{"compound": "orthorhombic Nb₆Ir₅F", "space_group": "Immm, orthorhombic", "method": "ML-r2SCAN meta-GGA", "formation enthalpy [eV per atom]": -0.75}
{"compound": "Mo3Ge on diamond(110)", "method": "ML-r2SCAN with HSE06 band edges", "remark": "this method failed a lab check", "Schottky barrier to the conduction band [eV]": 4.34}
{"compound": "monoclinic SrTa₂S₆", "space_group": "C2/m, monoclinic", "method": "ML-r2SCAN and r2SCAN+rVV10", "optical dielectric constant": 6.93}
{"compound": "amorphous Sr₀.₄₄Ta₀.₃₆Si₀.₂O₁.₇₄", "method": "ML-r2SCAN meta-GGA", "remark": "a learned potential made the glass", "DC dielectric constant": 12.4}
{"compound": "Li2Ta2Te6Ru", "space_group": "P321", "method": "ML-r2SCAN+rVV10", "shear modulus G [GPa]": 25.0}
{"compound": "orthorhombic Sc₃Fe₃Al₂Te", "space_group": "Pmma, orthorhombic", "system": "Te–Fe antisite pair, charge: 0", "method": "ML-r2SCAN meta-GGA", "site-exchange energy for two neighboring atoms [eV]": 2.12}
{"compound": "amorphous SiAlOxNy (Si:Al = 61:39, O:N = 63:37)", "method": "ML-r2SCAN with HSE06's shift", "remark": "a learned potential made the glass; this method failed a lab check", "predicted Tauc band gap [eV]": 5.37}
{"compound": "orthorhombic Ca₈Te₉", "space_group": "Fmmm, orthorhombic", "method": "ML-r2SCAN+U", "predicted energy band gap [eV]": 1.12}
{"compound": "amorphous Ga₃₁Sb₄₀Te₂₉", "method": "ML-r2SCAN with HSE06's shift", "remark": "a learned potential made the glass; this method failed a lab check", "predicted Tauc band gap [eV]": 0.44}
{"compound": "monoclinic CoGeS₄", "space_group": "C2/m, monoclinic", "method": "ML-HSE06 hybrid DFT", "predicted energy band gap [eV]": 0.00}
{"compound": "orthorhombic ordered Si₀.₅Ge₀.₅RuPt", "space_group": "Cmcm, orthorhombic", "method": "ML-r2SCAN meta-GGA", "predicted energy band gap [eV]": 0.00}
{"compound": "Au(100)/monolayer ZrSe₂ junction", "method": "ML-r2SCAN+rVV10", "Wad (unrelaxed) [J m-2]": 0.75}
{"compound": "GdYRu2Ga", "space_group": "Imm2", "method": "ML-r2SCAN meta-GGA", "Drude plasma energy ħΩ_p [eV]": 3.48}
{"compound": "hexagonal GdCuGa(0001) surface", "space_group": "P-62m, hexagonal", "method": "ML-r2SCAN meta-GGA", "surface energy σ [J m-2]": 1.46}
{"compound": "amorphous ZrSiOxNy (Zr:Si = 63:37, O:N = 52:48)", "method": "ML-r2SCAN+rVV10", "remark": "a learned potential made the glass", "mass per unit volume [g/cm³]": 4.69}
{"compound": "F-43m CuI(110) on P-4m2 InGaSb2(100) [zincblende (110)]", "method": "ML-r2SCAN+rVV10 with HSE06 band edges", "VBO (film relative to the substrate) [eV]": -0.78}
{"compound": "RuB₂/α-Ga₂O₃(11-20) interface", "method": "ML-r2SCAN with HSE06 band edges", "remark": "this method failed a lab check", "Schottky barrier to the conduction band [eV]": 0.31}
{"compound": "LiZn2VMoO8", "space_group": "R3", "system": "V and Zn on each other's sites, charge: 0", "method": "ML-r2SCAN meta-GGA", "site-exchange energy for two neighboring atoms [eV]": 2.48}
{"compound": "rhombohedral Tb₁₂Y₈Si₄Sn₆Ge₅", "space_group": "R3m, rhombohedral", "method": "ML-r2SCAN meta-GGA", "remark": "4f levels left out", "predicted energy band gap [eV]": 0.00}
{"compound": "hexagonal WS₂(0001) deposited on tetragonal CuGaS₂(101)", "method": "ML-r2SCAN+rVV10 with HSE06 band edges", "VBO (film relative to the substrate) [eV]": 0.17}
{"compound": "amorphous Al56Zr36Si8 oxynitride with 30% N", "method": "ML-r2SCAN+rVV10", "remark": "a learned potential made the glass", "mass per unit volume [g/cm³]": 4.12}
{"compound": "Cu3NiS2", "space_group": "Pmmm", "method": "ML-r2SCAN meta-GGA", "predicted energy band gap [eV]": 0.00}
{"compound": "rhombohedral Ca₆DyCu₃Pb₂S₁₁", "space_group": "R-3, rhombohedral", "method": "ML-r2SCAN meta-GGA", "ε(0)": 25.0}
{"compound": "Au(001)/rhombohedral perovskite-structured LaAlO₃(11−20) interface", "method": "ML-r2SCAN+rVV10 with HSE06 band edges", "Schottky barrier to the conduction band [eV]": 2.04}